Surrogate-model predictions

## α-quartz SiO<sub>2</sub> [P3<sub>2</sub>21], P<sub>Si</sub>-Zn<sub>Si</sub> complex
surrogate HSE06 hybrid DFT results
remark: shallow levels aren't counted
ε(0/-) − E<sub>v</sub>: 1.91 eV

## monoclinic HfO2 [P21/c], Mo on Hf's site next to Si on O's site
ML-HSE06 hybrid DFT results
remark: shallow levels aren't counted
ε(+/0) − E<sub>v</sub>: 2.78 eV

## AlN, Ca<sub>Al</sub>-Se<sub>N</sub> complex
surrogate HSE06 hybrid DFT results
remark: shallow levels aren't counted
ε(2+/0) − E<sub>v</sub>: 0.98 eV

## InGaZnO4 [P2/m], Cd on Zn's site next to Fe on Ga's site, an ordered alloy
ML-predicted HSE06 hybrid DFT results
remark: shallow levels aren't counted
ε(0/-) − E<sub>v</sub>: 2.75 eV

## cubic diamond (C), Na<sub>C</sub>-P<sub>C</sub> complex
ML-HSE06 hybrid DFT results
remark: shallow levels aren't counted
ε(-/2-) − E<sub>v</sub>: 3.62 eV

## anatase (TiO<sub>2</sub>), Ba<sub>Ti</sub>-Va<sub>Ti</sub> complex
estimated HSE06 hybrid DFT results
remark: shallow levels aren't counted
ε(0/2-) − E<sub>v</sub>: 1.82 eV

## hexagonal La<sub>2</sub>O<sub>3</sub> [P-3m1], S<sub>O</sub>-Fe<sub>i</sub> complex
ML-predicted HSE06 hybrid DFT results
remark: shallow levels aren't counted
ε(+/0) − E<sub>v</sub>: 3.42 eV

## 4H-SiC [P6<sub>3</sub>mc], Ga<sub>C</sub>-Sn<sub>Si</sub> complex
ML-HSE06 hybrid DFT results
remark: shallow levels aren't counted
ε(0/-) − E<sub>v</sub>: 1.43 eV

## diamond cubic Si [Fd-3m], Au on Si's site next to Sn on Si's site
ML-predicted HSE06 hybrid DFT results
remark: shallow levels aren't counted
ε(0/-) − E<sub>v</sub>: 0.67 eV

## monoclinic ZrO<sub>2</sub>, Ag<sub>Zr</sub>-C<sub>O</sub> complex
ML-estimated HSE06 hybrid DFT results
remark: shallow levels aren't counted
ε(4+/3+) − E<sub>v</sub>: 1.28 eV

## alpha-Al2O3 [R-3c], Mg on Al's site next to Sr on Al's site
estimated HSE06 hybrid DFT results
remark: shallow levels aren't counted
ε(0/-) − E<sub>v</sub>: 1.29 eV

## ZrSiO4 [I41/amd], Ti on Zr's site next to W on Zr's site
ML-HSE06 hybrid DFT results
remark: shallow levels aren't counted
ε(2+/+) − E<sub>v</sub>: 3 eV

## ZnO, Ga<sub>Zn</sub>-Sn<sub>Zn</sub> complex
surrogate HSE06 hybrid DFT results
remark: shallow levels aren't counted
ε(2+/+) − E<sub>v</sub>: 2.09 eV

## GaSb, Sn<sub>Ga</sub>-W<sub>Ga</sub> complex
ML-predicted HSE06 hybrid DFT results
remark: shallow levels aren't counted
ε(2+/+) − E<sub>v</sub>: 0.34 eV

## MgO, Ga<sub>O</sub>-Ni<sub>i</sub> complex
ML-HSE06 hybrid DFT results
remark: shallow levels aren't counted
ε(0/-) − E<sub>v</sub>: 4.62 eV

## bixbyite In<sub>2</sub>O<sub>3</sub> [Ia-3], Si<sub>O</sub>-Te<sub>O</sub> complex
ML-predicted HSE06 hybrid DFT results
remark: shallow levels aren't counted
ε(4+/2+) − E<sub>v</sub>: 1.69 eV

## rhombohedral perovskite AlLaO<sub>3</sub>, Fe<sub>i</sub>-Ni<sub>i</sub> complex
ML-HSE06 hybrid DFT results
remark: shallow levels aren't counted
ε(4+/3+) − E<sub>v</sub>: 1.89 eV

## rutile SnO2 [P42/mnm], As on O's site next to interstitial Co
ML-estimated HSE06 hybrid DFT results
remark: shallow levels aren't counted
ε(+/0) − E<sub>v</sub>: 2.55 eV

## Ge, Bi<sub>Ge</sub>-Cl<sub>i</sub> complex
ML-predicted HSE06 hybrid DFT results
remark: shallow levels aren't counted
ε(+/0) − E<sub>v</sub>: 0.4 eV

## zinc-blende ZnSe [F-43m], F on Se's site next to a vacancy of Se
ML-predicted HSE06 hybrid DFT results
remark: shallow levels aren't counted
ε(3+/+) − E<sub>v</sub>: 1.03 eV

## BN [F-43m], Be on B's site next to Se on N's site
ML-predicted HSE06 hybrid DFT results
remark: shallow levels aren't counted
ε(+/0) − E<sub>v</sub>: 0.13 eV

## CuAu-I ordered In<sub>0.5</sub>Ga<sub>0.5</sub>As [P-4m2], Be<sub>Ga</sub>-Ca<sub>In</sub> complex, alloy in an ordered configuration
estimated HSE06 hybrid DFT results
remark: shallow levels aren't counted
ε(0/-) − E<sub>v</sub>: 0.08 eV

## AlAs, Sn<sub>Al</sub>-Co<sub>i</sub> complex
estimated HSE06 hybrid DFT results
remark: shallow levels aren't counted
ε(2+/+) − E<sub>v</sub>: 1.53 eV

## GaN, F<sub>N</sub>-Be<sub>i</sub> complex
ML-estimated HSE06 hybrid DFT results
remark: shallow levels aren't counted
ε(4+/2+) − E<sub>v</sub>: 1.43 eV

## beta-Ga<sub>2</sub>O<sub>3</sub>, Al<sub>Ga</sub>-Cl<sub>i</sub> complex
surrogate HSE06 hybrid DFT results
remark: shallow levels aren't counted
ε(+/0) − E<sub>v</sub>: 2.77 eV

## β-Si<sub>3</sub>N<sub>4</sub> [P6<sub>3</sub>/m], C<sub>Si</sub>-Te<sub>N</sub> complex
ML-predicted HSE06 hybrid DFT results
remark: shallow levels aren't counted
ε(3+/2+) − E<sub>v</sub>: 0.26 eV

## 2H-MoS<sub>2</sub> [P6<sub>3</sub>/mmc], Be<sub>Mo</sub>-H<sub>i</sub> complex
ML-predicted HSE06 hybrid DFT results
remark: shallow levels aren't counted
ε(-/2-) − E<sub>v</sub>: 0.94 eV

## monoclinic ordered Hf<sub>0.5</sub>Zr<sub>0.5</sub>O<sub>2</sub> [Pc], Be<sub>Hf</sub>-Y<sub>Hf</sub> complex, alloy in an ordered configuration
ML-predicted HSE06 hybrid DFT results
remark: shallow levels aren't counted
ε(-/3-) − E<sub>v</sub>: 1.8 eV

## ceria (CeO2) [Fm-3m], Nb on Ce's site next to Ni on Ce's site
ML-estimated HSE06 hybrid DFT results
remark: shallow levels aren't counted
ε(2+/+) − E<sub>v</sub>: 0.57 eV

## hafnon (HfSiO<sub>4</sub>), Sb<sub>Si</sub>-Va<sub>O</sub> complex
ML-predicted HSE06 hybrid DFT results
remark: shallow levels aren't counted
ε(3+/+) − E<sub>v</sub>: 1.92 eV

## C-type Y<sub>2</sub>O<sub>3</sub>, Ag<sub>Y</sub>-P<sub>O</sub> complex
ML-HSE06 hybrid DFT results
remark: shallow levels aren't counted
ε(5+/3+) − E<sub>v</sub>: 1.11 eV

## InP, Li<sub>In</sub>-Nb<sub>In</sub> complex
ML-HSE06 hybrid DFT results
remark: shallow levels aren't counted
ε(0/-) − E<sub>v</sub>: 1.28 eV